Predictions of a model fitted to DFT for real and hypothetical materials (not first-principles results).

[ML-r2SCAN+rVV10 with HSE06 band edges] CdS in P63mc, interstitial H, in the growth that favours it most (remark: further charges may be stable): formation energy for EF in the middle of the band gap = 1.29 eV
[ML-r2SCAN+rVV10 with HSE06 band edges] SrAg₂GeS₄ in Ama2, no. 40, Ag-site vacancy (VAg), growth conditions giving the lowest defect formation energy (remark: further charges may be stable): formation energy for EF in the middle of the band gap = -0.32 eV
[ML-r2SCAN with HSE06 band edges] CuMgSiO₄ in Cmcm, no. 63, Mg-site Al (AlMg), growth conditions giving the lowest defect formation energy (remark: further charges may be stable): formation energy for EF in the middle of the band gap = 0.71 eV
[an ML model of the study of a defect (r2SCAN, against HSE06's band edges)] orthorhombic bismuth tantalate, H interstitial (Hᵢ) (remark: further charges may be stable): defect formation energy E_f (EF at midgap, most favorable chemical potentials) = 0.17 eV